A fitted model's guesses for known or invented materials (not simulated directly):

Q: What does ML-r2SCAN+rVV10 give for NaLi11P4 [No. 221]?
A: The electron effective mass m* is 0.41 m_0.

Task: estimate the ML-r2SCAN+rVV10 result for a-TiO2-MgO-P2O5 (molar ratio 87.8:10.2:2) (remark: a learned potential made the glass).
Answer: Young's modulus of elasticity 118 GPa

Q: What does ML-DFT (r2SCAN) give for Ca4GeSi [No. 123]?
A: The high-frequency dielectric constant ε∞ is 11.0.

Q: What does an ML model of the study of a defect (r2SCAN+rVV10, against HSE06's band edges) give for interstitial H in In8AsP7 [F-43m] (remark: further charges may be stable)?
A: The defect formation energy for a midgap Fermi level, minimized over the allowed atomic chemical potentials is 1.53 eV.

Q: What does ML-DFT (r2SCAN) give for the (100) Y2FeGe4 surface [No. 38]?
A: The vacuum work function is 3.80 eV.

Task: estimate the ML model of a dielectric-dependent hybrid + spin-orbit coupling result for the β-Ga0.75Al1.25O3/β-Al0.75In0.5Ga0.75O3 heterojunction grown on β-Al0.5In0.25Ga1.25O3(−201) (remark: this method failed a lab check).
Answer: valence band offset (β-Al1.25Ga0.75O3 relative to β-Al0.75In0.5Ga0.75O3) -0.52 eV

Q: What does ML-r2SCAN+rVV10 with HSE06 band edges give for 1L-PtS2 contacted by Zr(0001) (remark: this method failed a lab check)?
A: The barrier height ΦBn is 1.83 eV.

Task: estimate the ML-DFT (r2SCAN) result for Ca2Ni2Pt [No. 107].
Answer: intrinsic resistivity at 300 K 20.4 μΩ-cm